Machine-learning estimates, not calculations

Q: What does surrogate HSE06 give for one F atom in place of a host N atom and a single N vacancy on neighbouring sites in bulk hexagonal BN?
A: The binding energy (positive if they attract) (F_N(+1) + v_N(+1) → F_N–v_N(+2)) is -0.28 eV.

Task: estimate the estimated HSE06 result for substitutional phosphorus on the silicon sublattice paired with a N_i interstitial in SiGe, ordered as zinc blende (the real alloy is random).
Answer: binding energy with pair and constituents neutral 1.26 eV

Q: What does surrogate HSE06 give for the C_O-La_Ga complex in monoclinic Ga2O3?
A: The reaction energy gain for C_O(-2) + La_Ga(0) → C_O–La_Ga(-2) is -0.47 eV.

Q: What does ML-predicted HSE06 give for Lu occupying one Ca site as a nearest neighbour of the O-on-F substitution in fluorite CaF2?
A: The binding energy (positive if they attract) (Lu_Ca(+1) + O_F(0) → Lu_Ca–O_F(+1)) is 0.11 eV.

Q: What does estimated HSE06 give for a nearest-neighbor pair of a F atom at an interstitial site and a N atom occupying an O site in wurtzite BeO?
A: The reaction energy gain for N_O(+1) + F_i(+1) → N_O–F_i(+2) is 2.8 eV.

Task: estimate the estimated HSE06 result for one F atom in an interstitial position next to the Lu-on-Si substitution in alpha-quartz SiO2.
Answer: neutral complex dissociation energy 1.63 eV

Task: estimate the ML-HSE06 result for the Sr_Zn-Cr_i pair in zinc-blende ZnTe.
Answer: neutral-state association energy 0.16 eV

Q: What does ML-HSE06 give for the O_Ge-Te_Ge complex in Ge-I?
A: The binding energy for E_F pinned at the valence band's top is 0.37 eV.